To the reader: each result here is what a machine-learned model estimates the named functional would give, not a calculation or measurement. Some random noise has been added.

Evaluating the association energy (positive if bound) for neutral pair from neutral constituents for substitutional Bi on the Si site neighboring substitutional Cu on the Ge site (BiSi–CuGe) in zinc-blende Si₀.₅Ge₀.₅ (long-range-ordered alloy) with ML-estimated HSE06 hybrid DFT gives 2.0 eV.
Question: For a missing Ge atom adjacent to N in an interstitial position in zincblende SiGe (F-43m, cubic, alloy with ordered site occupancy), what is the association energy (positive = bound) for neutral defects in ML-estimated HSE06 hybrid DFT? Answer: 2.3 eV.
Note that the ML-estimated HSE06 hybrid DFT complex binding energy (> 0 is attractive) for neutral defects for an interstitial Mo atom paired with an interstitial Sc atom (Mo$_\text{i}$–Sc$_\text{i}$) in Si-I is 1.2 eV.
For an As atom occupying a Ge lattice site next to S at an interstitial site (As(Ge)–S(i)) in zinc-blende SiGe (F-43m, no. 216, ordered alloy), the Eb (neutral defects, isolated defects minus complex) expected from ML-estimated HSE06 hybrid DFT is 0.6 eV.
The binding energy (positive if they attract) (between neutral defects) obtained with ML-estimated HSE06 hybrid DFT for the As_Si–Na_i pair in Si (elemental silicon) is 0.4 eV.
Evaluating the binding energy (positive if they attract) (between neutral defects) for Br on Si's site next to Ga on Ge's site in zinc-blende SiGe (F-43m, an ordered alloy) with ML-estimated HSE06 hybrid DFT gives 1.3 eV.
If you need the binding energy (positive if they attract) (between neutral defects) for the $\mathrm{Cu_{Si}}$–$\mathrm{As_{Si}}$ complex in zincblende Si$_{0.5}$Ge$_{0.5}$ (chemically ordered alloy), ML-estimated HSE06 hybrid DFT gives 1.1 eV.
For a single Zn4V defect in diamond cubic silicon with the Ti_i defect attached, we find the ML-estimated HSE06 hybrid DFT interstitial trapping energy (energy before capture minus energy after, neutral charge states throughout) to be 1.56 eV.
In ML-estimated HSE06 hybrid DFT, the binding energy of the added interstitial associated with the defect in Ge (germanium) made by adding the manganese interstitial to a vacancy with two Ga on neighbouring lattice sites (remark: all defects neutral) is 3.07 eV.
At the ML-estimated HSE06 hybrid DFT level, the stepwise interstitial binding energy for sulfur at an interstitial site trapped by a vacancy with four In on neighbouring lattice sites in Ge (remark: all defects neutral) is 3.8 eV.
Within the ML-estimated HSE06 hybrid DFT approximation, the association energy (> 0 is attractive) for neutral pair from neutral constituents for the complex formed by a Pt interstitial defect and a Sn-on-Ge substitution in zinc-blende Si0.5Ge0.5 (an ordered alloy) takes the value about 0.0 eV.
For an interstitial aluminum atom attached to a vacant site bordered by one Ga in substitutional positions in Si-I, the ML-estimated HSE06 hybrid DFT capture energy (drop in energy on adding one neutral interstitial to the neutral cluster) is 5.54 eV.
ML-estimated HSE06 hybrid DFT predicts the binding energy (positive if they attract) (between neutral defects) for a pair made of a substitutional Y impurity and Mo at an interstitial site in Si-I to be about 2.0 eV.
Question: For a S interstitial paired with a vanadium interstitial in Si-I, what is the association energy (energy released on pairing) for neutral pair from neutral constituents in ML-estimated HSE06 hybrid DFT? Answer: 0.70 eV.
With exchange and correlation described by ML-estimated HSE06 hybrid DFT, the E_bind for neutral pair from neutral constituents (> 0 is attractive) for a complex of an interstitial Ni atom and a substitutional Mg dopant in α-Ge is 1.7 eV.
For reference, the ML-estimated HSE06 hybrid DFT binding energy (neutral defects, energy cost of separating the pair) for a N_Si-Cr_Si pair in zinc blende SiGe (ordered arrangement of the alloy atoms) is 1.30 eV.
